Surrogate-model predictions

cubic KMgF3(110) on a trigonal Sm2O2S(01-11) substrate by ML-predicted r2SCAN+rVV10 → work of separation 0.9 J/m²
cubic MgSc2S4(110) on a cubic CsF(110) substrate by ML-predicted r2SCAN+rVV10 → work of separation 0.8 J/m²
I4/mmm WSi2(101) on P-3m1 Ge2As2Te5(0001) by ML-predicted r2SCAN+rVV10 (remark: this method failed a lab check: work of separation) → work of separation 0.9 J/m²
Im-3m Fe(100) on Cmcm Pd3Te2(010) by ML-predicted r2SCAN+rVV10 → work of separation 3.23 J/m²
tetragonal Mo5Si3(110) on a cubic SmRh(110) substrate by ML-predicted r2SCAN+rVV10 → work of separation 3.4 J/m²
tetragonal In(001) on a TiO2(101) [P4_2/mnm] substrate by ML-predicted r2SCAN+rVV10 (remark: this method failed a lab check: work of separation) → work of separation 0.59 J/m²
orthorhombic Cu3Ge(001) on a rhombohedral CsICl2(01-12) substrate by ML-predicted r2SCAN+rVV10 (remark: this method failed a lab check: work of separation) → work of separation 0.44 J/m²
Pm-3m MgAg(110) on Fm-3m Pd(100) by ML-predicted r2SCAN+rVV10 → work of separation 3.8 J/m²
tetragonal Pt2Si(112) on a cubic VTc(110) substrate by ML-predicted r2SCAN+rVV10 → work of separation 4.12 J/m²
Cd(0001) on SnO2(101) (rutile structure) by ML-predicted r2SCAN+rVV10 (remark: this method failed a lab check: a work of adhesion's change between two substrates) → work of separation 1.15 J/m²
orthorhombic ScGe2(010) on a cubic Al(110) substrate by ML-predicted r2SCAN+rVV10 → work of separation 2.15 J/m²
orthorhombic NiSi(011) on an orthorhombic Ca2GeO4(100) substrate by ML-predicted r2SCAN+rVV10 (remark: this method failed a lab check: work of separation) → work of separation 1.37 J/m²
cubic Ag(100) on a tetragonal MgF2(110) substrate by ML-predicted r2SCAN+rVV10 (remark: this method failed a lab check: work of separation) → work of separation 0.47 J/m²
Fm-3m NdSb(100) on Cmcm TaB(010) by ML-predicted r2SCAN+rVV10 → work of separation 2.9 J/m²
R-3 CaSnO3(10-14) on P4/nmm SnO(001) by ML-predicted r2SCAN+rVV10 → work of separation 0.49 J/m²
monoclinic Pt5Se4(001) on an orthorhombic Bi2Al4O9(010) substrate by ML-predicted r2SCAN+rVV10 (remark: this method failed a lab check: work of separation) → work of separation 0.29 J/m²